## Pbam Pb3O4(110) on Fd-3m Ge(100)
ML-r²SCAN+rVV10 with HSE06 band edges results
valence band step from Ge to Pb₃O₄: -1.53 eV

## Fm3̄m PbS(100)/P6₃/mmc LiNbO₂(0001) interface
ML-r²SCAN+rVV10 with HSE06 band edges results
valence band step from LiNbO₂ to PbS: -1.04 eV

## Pnma LaLuO₃(100)/P6₃/mmc WS₂(0001) interface
ML-r²SCAN+rVV10 with HSE06 band edges results
valence band step from WS₂ to LaLuO₃: -1.07 eV

## Pn3̄m SiC₂N₄(110)/Fdd2 Sr₃As₄(010) interface, coincidence cell 2
ML-r²SCAN+rVV10 with HSE06 band edges results
valence band step from Sr₃As₄ to SiC₂N₄: -2.59 eV

## R3̄ In₆WO₁₂(123̄1̄)/Pmn2₁ Cu₂HgSiSe₄(010) interface
ML-r²SCAN+rVV10 with HSE06 band edges results
valence band step from Cu₂HgSiSe₄ to In₆WO₁₂: -2.47 eV

## Pm3̄m Ca₃PN(100)/Pa3̄ RuTe₂(100) interface
ML-r²SCAN+rVV10 with HSE06 band edges results
valence band step from RuTe₂ to Ca₃PN: 0.88 eV

## P6̄2m SrP(101̄0)/P6₃mc ZnO(112̄0) interface
ML-r²SCAN+rVV10 with HSE06 band edges results
valence band step from ZnO to SrP: 2.30 eV

## Fm3̄m LiCl(100)/I4₁/a BaMoO₄(001) interface
ML-r²SCAN+rVV10 with HSE06 band edges results
valence band step from BaMoO₄ to LiCl: 0.68 eV

## Fm-3m PbSe(110) on Pm-3m SrTiO3(110)
ML-r²SCAN+rVV10 with HSE06 band edges results
valence band step from SrTiO₃ to PbSe: 2.46 eV

## Fm3̄m LiCl(100)/C2/c Li₃TaO₄(001) interface
ML-r²SCAN+rVV10 with HSE06 band edges results
valence band step from Li₃TaO₄ to LiCl: 0.14 eV

## Immm Na2PtO2(001) on Pnma BaH2(001)
ML-r²SCAN+rVV10 with HSE06 band edges results
valence band step from BaH₂ to Na₂PtO₂: 0.60 eV

## Imma Ca₃GeO(121)/F4̄3m ZnSe(110) interface
ML-r²SCAN+rVV10 with HSE06 band edges results
valence band step from ZnSe to Ca₃GeO: 2.08 eV